orthorhombic Ac6SiGeRhSe14 in Pmmn by ML-r2SCAN => hole mass 4.4 m_e